These calculated values have been blurred a little, so none is exact.

Note that the approximate HSE06 metastable transition level above valence band (-1/-2) for a B-on-Ga substitution neighboring a N-on-As substitution in gallium monoarsenide (remark: B_Ga–N_As(-2) has rearranged away from the named sites) is 0.69 eV.
Within approximate HSE06, the metastable transition level above valence band (-2/-3) for Sr on Hf's site next to Y on Hf's site in monoclinic HfO2 (P21/c) comes to about 0.98 eV.
The approximate HSE06 metastable transition level above valence band (+1/0) for a Ge-on-Al substitution neighboring a Zr-on-Al substitution in α-aluminum(III) oxide (R-3c) is 4.38 eV.
Based on approximate HSE06, the metastable transition level above valence band (+1/0) for a vacancy of O next to a vacancy of Sr in tetragonal SrTiO3 (I4/mcm) (remark: sensitive to the host's soft mode; the perfect host can distort, which the reference lacks) is estimated at about 0.24 eV.
Q: What is the approximate r²SCAN metastable transition level above valence band (+4/+3) for a C-on-O substitution neighboring a C-on-O substitution in monoclinic hafnium(IV) oxide (remark: C_O–C_O(+4) has rearranged away from the named sites; a level of C_O–C_O may be missing)? A: 2.18 eV.
The approximate r²SCAN value of the metastable transition level above valence band (-1/-2) for Al on Hf's site next to F on O's site in HfO2 (Pca21) is about 4.4 eV.
For a system consisting of a F-on-O substitution neighboring a P-on-Si substitution in zircon-type hafnium(IV) silicate, the approximate r²SCAN metastable transition level above valence band (-2/-3) is 6.15 eV.
As for a Mg-on-Ti substitution neighboring the H interstitial in anatase titanium(IV) oxide (remark: the host may rearrange around Mg_Ti–H_i(+1)), the metastable transition level above valence band (+1/0) with approximate r²SCAN comes out at 0.21 eV.
Approximate HSE06 predicts the metastable transition level above valence band (-2/-3) for C on O's site next to N on O's site in HfO2 (Pca21) to be 3.5 eV.
In the approximate HSE06 description of a vacancy on the Hf sublattice neighboring a vacancy on the O sublattice in monoclinic hafnium(IV) oxide, the metastable transition level above valence band (-1/-2) is about 0.76 eV.
